Machine-learning estimates, not calculations

| formula | symmetry | case | method | remark | result |
|---|---|---|---|---|---|
| hexagonal GaN | - | complex of Fe at a site normally held by Ga and La on the Ga sublattice at nearest-neighbour separation | estimated HSE06 | shallow levels aren't counted | ε(0/-1) above the valence band maximum 2.7 eV |
| wurtzite AlN | P63mc | Zr at a site normally held by Al as a nearest neighbour of Ag substituting for Al | ML-predicted HSE06 | shallow levels aren't counted | (-1/-2) level measured from the valence band maximum 5.48 eV |
| β-Ga2O3 | - | Ni_i interstitial beside Cl at an O site | ML-predicted HSE06 | shallow levels aren't counted | transition level above valence band (+3/+2) 2.13 eV |
| monoclinic HfO2 | - | extra C atom between lattice sites directly beside Ba substituting for Hf | estimated HSE06 | shallow levels aren't counted | E(+2/0) − E_VBM 3.33 eV |